A fitted model's guesses for possibly hypothetical materials:

ML-r2SCAN meta-GGA run on RbSnTe2 in I4/mcm, neutral Te vacancy, Te-rich finished: E_f = 1.18 eV